{"compound": "LaNiCuSc2", "space_group": "P2/c", "method": "ML-DFT (r2SCAN)", "interband ε2 (5 eV)": 6.24}
{"compound": "tetragonal Ta5FeCo4Ru2", "space_group": "P4/mcc", "method": "ML-DFT (r2SCAN)", "interband ε2 (5 eV)": 14.2}
{"compound": "orthorhombic Ti2V2In3Ga10Sn3", "space_group": "I212121", "method": "ML-DFT (r2SCAN)", "interband ε2 (5 eV)": 9.3}
{"compound": "tetragonal Al2MnZn", "space_group": "P4mm", "method": "ML-DFT (r2SCAN)", "interband ε2 (5 eV)": 7.84}
{"compound": "TiCu12Ga3", "space_group": "P4/mmm", "method": "ML-DFT (r2SCAN)", "interband ε2 (5 eV)": 6.95}
{"compound": "rhombohedral Nb2V3Al", "space_group": "R-3m", "method": "ML-DFT (r2SCAN)", "interband ε2 (5 eV)": 10.8}
{"compound": "trigonal LaAg7Al4", "space_group": "P-3m1", "method": "ML-DFT (r2SCAN)", "interband ε2 (5 eV)": 4.59}
{"compound": "tetragonal VRu", "space_group": "P4/mmm", "method": "ML-DFT (r2SCAN)", "interband ε2 (5 eV)": 12.1}
{"compound": "YRh3Ga", "space_group": "I4mm", "method": "ML-DFT (r2SCAN)", "interband ε2 (5 eV)": 6.77}
{"compound": "rhombohedral Tm2CdIn5", "space_group": "R-3", "method": "ML-DFT (r2SCAN)", "interband ε2 (5 eV)": 5.45}
{"compound": "tetragonal S2Pd9Sb", "space_group": "P4/mmm", "method": "ML-DFT (r2SCAN)", "interband ε2 (5 eV)": 6.33}
{"compound": "orthorhombic RhZnGa2", "space_group": "Cmcm", "method": "ML-DFT (r2SCAN)", "interband ε2 (5 eV)": 10.7}
{"compound": "tetragonal BaHfAuZn", "space_group": "P4mm", "method": "ML-DFT (r2SCAN)", "interband ε2 (5 eV)": 6.06}
{"compound": "Ca4PdZn", "space_group": "P4/mmm", "method": "ML-DFT (r2SCAN)", "interband ε2 (5 eV)": 3.63}
{"compound": "orthorhombic Au2TeS4", "space_group": "Pbam", "method": "ML-DFT (r2SCAN)", "interband ε2 (5 eV)": 6.59}
{"compound": "Ca3Y2Al8ZnCu4", "space_group": "Pm", "method": "ML-DFT (r2SCAN)", "interband ε2 (5 eV)": 6.11}
{"compound": "orthorhombic Sc5TiZn6", "space_group": "Cmmm", "method": "ML-DFT (r2SCAN)", "interband ε2 (5 eV)": 6.95}
{"compound": "BaCuTe2Se3S", "space_group": "P31m", "method": "ML-r²SCAN+rVV10", "interband ε2 (5 eV)": 6.09}
{"compound": "cubic Pd3Sn7", "space_group": "Im-3m", "method": "ML-DFT (r2SCAN)", "interband ε2 (5 eV)": 5.91}
{"compound": "orthorhombic SrAu2", "space_group": "Imma", "method": "ML-DFT (r2SCAN)", "interband ε2 (5 eV)": 5.05}
{"compound": "orthorhombic Sc2ZrCu5", "space_group": "Pbam", "method": "ML-DFT (r2SCAN)", "interband ε2 (5 eV)": 8.43}
{"compound": "tetragonal YPtGa5", "space_group": "P4/mmm", "method": "ML-DFT (r2SCAN)", "interband ε2 (5 eV)": 7.54}
{"compound": "tetragonal CaPt4Si2", "space_group": "P42/mnm", "method": "ML-DFT (r2SCAN)", "interband ε2 (5 eV)": 6.33}
{"compound": "orthorhombic AgSeS", "space_group": "Pmn21", "method": "ML-DFT (r2SCAN)", "interband ε2 (5 eV)": 5.52}
{"compound": "rhombohedral YbGdFe3Cu2", "space_group": "R-3", "method": "ML-DFT (r2SCAN)", "interband ε2 (5 eV)": 5.92}
{"compound": "orthorhombic CaMgPtIn", "space_group": "Amm2", "method": "ML-DFT (r2SCAN)", "interband ε2 (5 eV)": 4.30}
{"compound": "rhombohedral Au2GaIn4", "space_group": "R-3m", "method": "ML-DFT (r2SCAN)", "interband ε2 (5 eV)": 2.72}
{"compound": "trigonal ThIn18Pd15Ru3Au3", "space_group": "P-31m", "method": "ML-DFT (r2SCAN)", "interband ε2 (5 eV)": 7.23}
{"compound": "FeCoAuGe", "space_group": "F-43m", "method": "ML-DFT (r2SCAN)", "interband ε2 (5 eV)": 8.7}
{"compound": "MnAgS2", "space_group": "P4/mmm", "method": "ML-r²SCAN+rVV10", "interband ε2 (5 eV)": 6.44}
{"compound": "cubic Ca3Mg7", "space_group": "Im-3m", "method": "ML-DFT (r2SCAN)", "interband ε2 (5 eV)": 1.74}
{"compound": "MgNb2Ru3", "space_group": "Pmmm", "method": "ML-DFT (r2SCAN)", "interband ε2 (5 eV)": 13.4}